Output of a DFT surrogate for known or invented materials.

At the ML-r²SCAN level, monoclinic Ta₆Cd₅P₄O₃₀(111̄) [Cc] shows an ionization energy of 7.05 eV. According to ML-r²SCAN, the (001) surface of Fe2Cu3Sn2Ge3O10 [P1] has an ionization energy of 4.46 eV. According to ML-r²SCAN, tetragonal ZnYAlTe₄(100) [I4̄] has an ionization energy of 5.77 eV. According to ML-r2SCAN+rVV10, monoclinic AgFe(SeO₄)₂(001) [C2/m] has an ionization energy of 6.01 eV. At the ML-r²SCAN level, the (21-31) surface of MgGeAs2 [R-3] shows an ionization energy of 5.01 eV. At the ML-r2SCAN+rVV10 level, orthorhombic Ac₃AlGeTeS₆(110) [Cmc2₁] shows an ionization energy of 5.00 eV. According to ML-r2SCAN+U+rVV10, monoclinic CaLaMo₂O₆(100) [Pm] has an ionization energy of 3.54 eV. According to ML-r²SCAN, orthorhombic Mg₄₀CaZn₇N₃₂(010) [Imm2] has an ionization energy of 3.43 eV.